Machine-learning estimates, not calculations

We ran estimated r2SCAN+rVV10 on Imma BaAg2(011) on C2/m Ga2O3(100) (remark: this method failed a lab check: work of separation) and found that its separation work is 0.85 J/m².
When the Ti5Si3(10-10) (P63/mcm)/Y2O3(110) (Ia-3) interface is calculated with estimated r2SCAN+rVV10 (remark: this method failed a lab check: work of separation), the separation work is 2.22 J/m².
When I4/mmm WSi2(001) on Fd-3m YRh2(100) is calculated with estimated r2SCAN+rVV10, the separation work is 4.33 J/m².
When an AgMg(110) coating on NaTaO3(010) is calculated with estimated r2SCAN+rVV10 (remark: this method failed a lab check: a work of adhesion's change between two substrates), the ideal work of separation (W_sep) is 0.73 J/m².